Surrogate-model predictions

Sc<sub>3</sub>InN(100) [Pm-3m]/Ta<sub>2</sub>Se<sub>3</sub>(10-1) [P2<sub>1</sub>/m] was studied in ML-estimated r²SCAN+rVV10, where its separation work equals 1.45 J/m2. Im-3m V(100) on Fm-3m NaBr(110) was studied in ML-estimated r²SCAN+rVV10 (remark: this method failed a lab check: work of separation), where its separation work equals 0.57 J/m2. ScSi(010) [Cmcm]/Ir<sub>4</sub>Si<sub>5</sub>(100) [P2<sub>1</sub>/m] was studied in ML-estimated r²SCAN+rVV10, where its separation work equals 2.49 J/m2. V(110) on LaPO4(010) (monazite structure) was studied in ML-estimated r²SCAN+rVV10 (remark: this method failed a lab check: a work of adhesion's change between two substrates), where its ideal work of separation (W<sub>sep</sub>) equals 0.97 J/m2. HfH<sub>2</sub>(101) [I4/mmm]/CaAl<sub>4</sub>O<sub>7</sub>(100) [C2/c] was studied in ML-estimated r²SCAN+rVV10 (remark: this method failed a lab check: work of separation), where its separation work equals 0.94 J/m2. P4/mmm NbIr(110) on Pm-3m FeRh(110) was studied in ML-estimated r²SCAN+rVV10, where its separation work equals 4.72 J/m2. Within ML-estimated r²SCAN+rVV10, ErSb(100) [Fm-3m]/Nb<sub>2</sub>B<sub>3</sub>(111) [Cmcm] is found to have a separation work of 1.99 J/m2. Within ML-estimated r²SCAN+rVV10, Pd(111) [Fm-3m]/Ta<sub>4</sub>N<sub>5</sub>(100) [I4/m] is found to have a separation work of 3.39 J/m2. Within ML-estimated r²SCAN+rVV10, TiSi<sub>2</sub>(010) [Fddd]/SrPd<sub>5</sub>(10-10) [P6/mmm] is found to have a separation work of 4.25 J/m2. HfS<sub>2</sub>(0001) [P-3m1]/K<sub>2</sub>Se<sub>3</sub>(110) [Cmc2<sub>1</sub>] was studied in ML-estimated r²SCAN+rVV10, where its separation work equals 0.27 J/m2. HfO<sub>2</sub>(001) [P4<sub>2</sub>/nmc]/MgCN<sub>2</sub>(01-12) [R-3m] was studied in ML-estimated r²SCAN+rVV10, where its separation work equals 0.91 J/m2. Nb<sub>3</sub>Se<sub>4</sub>(11-20) [P6<sub>3</sub>/m]/HfO<sub>2</sub>(001) [P4<sub>2</sub>/nmc] was studied in ML-estimated r²SCAN+rVV10 (remark: this method failed a lab check: work of separation), where its separation work equals 0.87 J/m2. SrMg(100) [Pm-3m]/Cu(111) [Fm-3m] was studied in ML-estimated r²SCAN+rVV10, where its separation work equals 2.13 J/m2. SrTl(110) [Pm-3m]/Sc<sub>2</sub>C(10-10) [P-3m1] was studied in ML-estimated r²SCAN+rVV10, where its separation work equals 1.6 J/m2. Ti<sub>5</sub>Si<sub>3</sub>(10-11) [P6<sub>3</sub>/mcm]/Ti<sub>3</sub>B<sub>4</sub>(001) [Immm] was studied in ML-estimated r²SCAN+rVV10, where its separation work equals 3.66 J/m2. Ti<sub>2</sub>GaC(0001) [P6<sub>3</sub>/mmc]/ZrO<sub>2</sub>(101) [P4<sub>2</sub>/nmc] was studied in ML-estimated r²SCAN+rVV10 (remark: this method failed a lab check: work of separation), where its separation work equals 2.56 J/m2.